Surrogate-model predictions

* HfZrO4 (space group Pc), complex of a P_O substitution and a N atom at an interstitial site, an ordered alloy: surrogate HSE06 (remark: shallow levels aren't counted) +6/+4 thermodynamic level below the CBM 4.01 eV
* α-Al2O3, nearest-neighbour pair of the As_Al substitutional defect and the Ag_Al substitutional defect: ML-HSE06 (remark: shallow levels aren't counted) energy of the +2/+1 transition below the conduction band bottom 7.58 eV
* α-quartz SiO2, nearest-neighbor pair of an extra, interstitial Cr atom and a N atom occupying an O site: ML-HSE06 binding energy (positive if they attract) (N_O(-1) + Cr_i(0) → N_O–Cr_i(-1)) 0.6 eV
* diamond cubic silicon (space group No. 227), substitutional vanadium next to substitutional Ag: ML-estimated HSE pairing energy (positive = bound) for neutral pair from neutral constituents 1.4 eV
* zinc-blende ZnS, Na-on-Zn substitution immediately neighbouring substitutional Ag on the Zn site: surrogate HSE06 (remark: shallow levels aren't counted) location of ε(0/-1) above the valence band edge 0.37 eV
* rhombohedral LaAlO3 (space group R-3c), extra, interstitial C atom beside Sc at an Al site: ML-estimated HSE06 (remark: shallow levels aren't counted) +1/0 level, VBM-referenced 2.94 eV
* wurtzite AlN (space group P63mc), manganese on the aluminum site paired with yttrium on the aluminum site: surrogate HSE06 binding energy (positive if they attract) (Mn_Al(+2) + Y_Al(0) → Mn_Al–Y_Al(+2)) 0.17 eV
* zinc-blende ZnSe, Cl substituting for Se paired with Zr at a Zn site: estimated HSE06 E_B (neutral) 0.43 eV
* zinc-blende SiGe, Ga on Si's site next to interstitial N, an ordered alloy: estimated HSE06 binding energy associated with Ga_Si(-1) + N_i(+1) → Ga_Si–N_i(0) 0.55 eV
* 2H-MoS2 (space group P63/mmc), Re_Mo-C_i pair: ML-predicted HSE06 binding energy for Re_Mo(0) + C_i(0) → Re_Mo–C_i(0) 0.77 eV
* 3C-GaP, nearest-neighbor pair of a K interstitial and substitutional Te on the P sublattice: surrogate HSE06 fixed-charge binding energy (q = +2) -0.34 eV
* wurtzite BeO, single Li interstitial as a nearest neighbour of one N atom in place of a host O atom: ML-estimated HSE06 pair binding energy for a Fermi level at mid-gap 1.29 eV